Crystal	Method	Result
Pnma SnS(100)/R-3c Al2O3(0001) heterojunction	ML-r²SCAN+rVV10 with HSE06 band edges	valence-band offset (SnS minus Al2O3) 2.8 eV
Fm-3m CaS(100)/F-43m AlAs(110) heterojunction	ML-r²SCAN+rVV10 with HSE06 band edges	valence-band offset (CaS minus AlAs) -1.2 eV
P2/c MgWO4(110)/P6_3/mmc BN(0001) heterojunction, fit 2	ML-r²SCAN+rVV10 with HSE06 band edges	valence-band offset (MgWO4 minus BN) -2.2 eV
R-3m Th3N4(0001)/P4_2/mnm TiO2(101) heterojunction	ML-r²SCAN+rVV10 with HSE06 band edges	valence-band offset (Th3N4 minus TiO2) 1.7 eV